## Bi2AsSbS4 (Pmn2_1, No. 31), at a temperature of 300 K
ML-r2SCAN results
isochoric volumetric heat capacity: 1.47 MJ/(m³ K)

## Ba5As2O2 (Ima2, No. 46), at a temperature of 300 K
ML-r2SCAN+rVV10 results
isochoric volumetric heat capacity: 1.26 MJ/(m³ K)